Approximate values: calculated results with some random noise added.

System: a substitutional Fe impurity (Ga or In site) at the In₀.₂₅Ga₀.₇₅N/GaN(0001) interface (2.85×10¹⁴ cm⁻²) (remark: a nearly equal site gives another shift); functional: approximate HSE; segregation energy (from the interior of GaN): -0.06 eV.
System: CaPt/a-HfO₂ (remark: a learned potential made the glass); functional: approximate r²SCAN; unrelaxed work of separation: 2.17 J/m².
[approximate r²SCAN] The metastable transition level above valence band (+5/+4) for S on O's site next to Y on Hf's site in monoclinic HfO2 (P21/c) (remark: the host may rearrange around S_O–Y_Hf(+5); S_O–Y_Hf(+5) may not be converged; a level of S_O–Y_Hf may be missing) is 0.90 eV.
For 1L-W₀.₂₅Mo₀.₇₅Se₂/1L-molybdenum ditelluride, the approximate r²SCAN+rVV10 with HSE06 band edges electron barrier from the lower sheet into the upper is 0.2 eV.
System: a H interstitial complexed with an O vacancy (Hᵢ–V(O)) in monoclinic ZrO₂ (remark: the atom fills the vacancy); functional: approximate HSE; binding energy (positive if they attract) (v_O(0) + H_i(+1) → v_O–H_i(+1)): about 2.4 eV.
Note that the approximate r²SCAN+rVV10 with HSE06 band edges hole barrier from the lower sheet into the upper for 1L-CaFI/1L-zirconium nitride iodide (remark: this method failed a lab check: barrier for holes) is 1.41 eV.
At the approximate r²SCAN (Ansatz, on a learned potential's structure, mesh ang: 32) level, the segregation energy per defect for a Σ5(310) grain boundary in molybdenum with oxygen replacing the host atom at the small-volume site is -2.08 eV.
For an interstitial Cu atom at the Si₀.₇₅Ge₀.₂₅-on-Si(001) interface (1.69×10¹⁴ cm⁻²) (remark: the alloy is an ordered stand-in), the partition energy (inside Si0.75Ge0.25 less inside Si) at the approximate HSE level of theory is 0.02 eV.
With the approximate HSE functional, the binding energy (positive if they attract) (Ga_As(-2) + Te_As(+1) → Ga_As–Te_As(-1)) for Ga on As's site next to Te on As's site in zinc-blende GaAs (F-43m) works out to about 0.3 eV.
The approximate r²SCAN+rVV10 with HSE06 band edges electron barrier for I4/mmm In(001) on Pbca HfO2(010) (remark: this method failed a lab check: a barrier's change between two metals on one substrate) is 1.75 eV.
The approximate PBE0 data give the transition level above valence band (+1/0) for Sr incorporated on the Hf sublattice (SrHf) in HfZrO₄ (Pc, long-range-ordered alloy) (remark: the host may rearrange around Sr_Hf(+1)) as 1.15 eV.
Within approximate HSE, the binding energy (positive if they attract) (between neutral defects) for a substitutional B atom complexed with a substitutional As atom (BSi–AsSi) in diamond cubic Si comes to 1.5 eV.
Approximate r²SCAN free energy of segregation to grain boundaries for Mg dissolved in Ru at 550 K: -0.8 eV.
